To the reader: each result here is what a machine-learned model estimates the named functional would give, not a calculation or measurement. Some random noise has been added.

Next is the Au(111)-on-O-ended delafossite-type PtCoO2(0001) interface carrying an amount of H equivalent to 0.14 ML (remark: this method has passed no lab check, and failed one on pairs that react), where estimated r2SCAN+rVV10 puts the separation energy per unit area (after relaxation, impurity kept on the side that minimizes the energy) at 1.0 J/m².
With estimated HSE06, the pair dissociation energy (energy needed to split the neutral pair into isolated neutral defects) for the In-on-Al substitution immediately neighbouring Si on the O sublattice in rhombohedral LaAlO3 is -0.12 eV.
System: the Li_Si substitutional defect with Al occupying one Si site as its nearest neighbour in Si (Fd-3m) (remark: all defects neutral); functional: estimated HSE06; pairwise binding energy: 1.70 eV.
Our estimated HSE06 estimate of the neutral complex binding energy for N on the Ge sublattice and P at a site normally held by Ge in adjacent positions in the Ge lattice is about 1.47 eV.
Note on Ag(111) on rutile-type GeO2(101) with an amount of C equivalent to 1 ML trapped beneath the film (remark: this method failed a lab check: a work of adhesion's change between two substrates): work of separation (relaxed separated slabs minus the joined interface, per unit area, with the impurity on its preferred side) with estimated r2SCAN+rVV10 is about 0.3 J/m².
According to estimated r2SCAN+rVV10, the work of adhesion (energy per area to part the interface into relaxed surfaces, leaving the impurity where the energy is lower) for Ru(0001) bonded to Ni2B(101) (CuAl2 structure) with 2/3 ML of Cl in between (remark: this method has passed no lab check, and failed one on pairs that react) equals 1.4 J/m2.
Applied to the P_Si substitutional defect at the SiGe(001) face beneath a layer of Sc5Si3 (remark: an idealized interface), estimated r2SCAN gives the interfacial dopant segregation energy as -1.9 eV.
We consider the Sb(0001)/Sr2TiO4(001) (K2NiF4 structure) interface with F at 7.5 atoms per nm² (remark: this method failed a lab check: a work of adhesion's change between two substrates), for which the estimated r2SCAN+rVV10 interfacial work of separation (both surfaces relaxed, impurity retained by the one that binds it more strongly) is 0.6 J/m2.
The estimated HSE06 binding energy (energy released when two neutral defects form a neutral pair) for Na at a site normally held by Si with a single Pd interstitial as its nearest neighbour in SiGe, ordered as zinc blende (the real alloy is random) is 2.61 eV.
Estimated r2SCAN | one S atom in an interstitial position in the interfacial region of PdTe/Si(111) (remark: an idealized interface) | best-site segregation energy | -2.1 eV
The estimated r2SCAN data give the work of separation for the NiAl(110)/ZrSi(111) (FeB structure) boundary decorated with 1.4e15 atoms/cm² of Si (remark: not checked against measurements) as 2.0 J/m².
In this work, the interfacial segregation energy for B substituting for Si at the plane of contact between Mo3Ge and Si(110) (remark: an idealized interface) at the estimated r2SCAN level is about -1.0 eV.
What does estimated HSE06 give for the trapping energy (energy released when the neutral cluster binds one more neutral interstitial) of interstitial Ti attached to a vacancy whose nearest neighbours include two Sb in silicon? 2.05 eV.
For Sb substituting for Te directly beside substitutional In on the Zn site in ZnTe (F-43m), the complex binding energy (sum of the two neutral formation energies minus that of the neutral pair) at the estimated HSE06 level of theory is about 1.9 eV.
The entry for a layer of TiN(001) on a substrate of CuAl2-type Ni2B(101) with a sheet density of 1.1e15 Cl atoms per cm² sandwiched between them (remark: this method has passed no lab check, and failed one on pairs that react) records the estimated r2SCAN+rVV10 work of separation (relaxed separated slabs minus the joined interface, per unit area, with the impurity on its preferred side) as about 1.6 J/m2.
For the Co(0001)/rock salt-type TiN(110) junction incorporating an amount of H equivalent to 0.17 ML (remark: not checked against measurements), estimated r2SCAN gives the relaxed separation work (lower of the values for leaving the impurity on the film or on the substrate) as 3.2 J/m².
